Machine-learning estimates, not calculations

Formula; Method; Remark; Work of interfacial separation [J/m^2]
R-3m CuCrO2(01-12) on Ima2 Ba2In2O5(100); ML-predicted r2SCAN+rVV10; -; 1.76
Y3Ge5(001)/Mo2GaC(0001) junction; ML-predicted r2SCAN+rVV10; -; 3.64
BiOCl(001)/RbLaO2(0001) junction; ML-predicted r2SCAN+rVV10; -; 0.26
YB2(10-11)/PdCoO2(01-12) junction; ML-predicted r2SCAN+rVV10; -; 2.95
CrB(111)/TbAs(100) junction; ML-predicted r2SCAN+rVV10; -; 2.02
In(101)/NbSe2(0001) junction; ML-predicted r2SCAN+rVV10; -; 0.8
Pd4S(100)/BeSe(110) junction; ML-predicted r2SCAN+rVV10; this method failed a lab check: work of separation; 1.43
FeRh(111)/t-HfO2(100) junction; ML-predicted r2SCAN+rVV10; this method failed a lab check: work of separation; 2.12
YSF(0001)/BaZnOS(110) junction; ML-predicted r2SCAN+rVV10; -; 1.1
Ti3SiC2(10-12)/InAs(100) junction; ML-predicted r2SCAN+rVV10; this method failed a lab check: work of separation; 1.82
Mo(110)/ScAlN2(110) [wurtzite (10-10)] junction; ML-predicted r2SCAN+rVV10; this method failed a lab check: work of separation; 2.45
RuO2(100)/ZrRh3(110) junction; ML-predicted r2SCAN+rVV10; -; 3.37
Cs(110)/MnTiO3(0001) junction; ML-predicted r2SCAN+rVV10; this method failed a lab check: work of separation; 1
MgSb2O6(100)/BaHBr(001) junction; ML-predicted r2SCAN+rVV10; -; 0.72
IrSi(010)/GaSb(110) junction; ML-predicted r2SCAN+rVV10; this method failed a lab check: work of separation; 1.89
Pm-3m TmTl(111) on P-3m1 TiTe2(0001); ML-predicted r2SCAN+rVV10; -; 1.47
NiMnSb(110)/TiPtGe(100) junction; ML-predicted r2SCAN+rVV10; this method failed a lab check: work of separation; 2.45
Fm-3m Co(100) on R-3m BaTiF6(11-20); ML-predicted r2SCAN+rVV10; this method failed a lab check: work of separation; 0.35
Pnma SrCO3(101) on Pnma Cs2S(100); ML-predicted r2SCAN+rVV10; -; 0.49
Hf2Si(001)/CaO2(001) junction; ML-predicted r2SCAN+rVV10; this method failed a lab check: work of separation; 9.52
HgCdO2(010)/PbSe(100) junction; ML-predicted r2SCAN+rVV10; -; 0.79
V3S(110)/CrSb(10-10) junction; ML-predicted r2SCAN+rVV10; -; 2.01
P42/mnm ZnF2(110) on Fm-3m Na2S(110); ML-predicted r2SCAN+rVV10; -; 1.3
Pt2Ge3(201)/HfSiS(001) junction; ML-predicted r2SCAN+rVV10; -; 0.66
P-3m1 Zr5Te6(11-20) on Fm-3m Pd(111); ML-predicted r2SCAN+rVV10; -; 3.17
NiSi(011)/ZrH2(101) junction; ML-predicted r2SCAN+rVV10; -; 2.44
Co2FeSi(110)/CuInO2(11-20) junction; ML-predicted r2SCAN+rVV10; this method failed a lab check: work of separation; 2.08
VFeSb(110)/hexagonal MoS2(0001) junction; ML-predicted r2SCAN+rVV10; -; 0.81
P63/mmc Ru(10-11) on P6/mmm TaB2(10-12); ML-predicted r2SCAN+rVV10; -; 4.72
Pm-3m LaPb3(100) on Pca21 HfO2(100); ML-predicted r2SCAN+rVV10; this method failed a lab check: work of separation; 1.22
MoP(10-11)/LiPd(10-10) junction; ML-predicted r2SCAN+rVV10; -; 3.23
Fm-3m Ag(100) on I-4 Cu2ZnGeTe4(001); ML-predicted r2SCAN+rVV10; this method failed a lab check: work of separation; 1.32